Estimates for ideal, clean interfaces

film of fcc Al(111) on cubic Co<sub>2</sub>MnSi(211) by ML-r²SCAN+rVV10 → W<sub>sep</sub> 3.4 J/m^2
film of monoclinic BaBiO<sub>3</sub>(001) on trigonal Mg<sub>3</sub>Nb<sub>6</sub>O<sub>11</sub>(0001) by ML-r²SCAN+rVV10 → W<sub>sep</sub> 2.4 J/m^2
film of rhombohedral TlBiS<sub>2</sub>(10-11) on orthorhombic ThS<sub>2</sub>(001) by ML-r²SCAN+rVV10 → W<sub>sep</sub> 0.9 J/m^2
film of cubic ThN(100) on orthorhombic Y<sub>3</sub>TaO<sub>7</sub>(010) by ML-r²SCAN+rVV10 (remark: this method failed a lab check: work of separation) → W<sub>sep</sub> 1.4 J/m^2
film of orthorhombic PtSi(101) on fcc Co(111) by ML-r²SCAN+rVV10 → W<sub>sep</sub> 3.7 J/m^2
film of cubic HfW<sub>2</sub>(111) on orthorhombic BaI<sub>2</sub>(001) by ML-r²SCAN+rVV10 (remark: this method failed a lab check: work of separation) → W<sub>sep</sub> 1.1 J/m^2
O-ended PtCoO<sub>2</sub>(01−11) (delafossite type) with a Nb(110) overlayer by ML-r²SCAN+rVV10 (remark: this method has passed no lab check, and failed one on pairs that react) → W<sub>sep</sub> 4.3 J/m^2
film of tetragonal Sn(100) on hexagonal ZnO(0001)B by ML-r²SCAN+rVV10 (remark: this method failed a lab check: work of separation) → W<sub>sep</sub> 1.5 J/m^2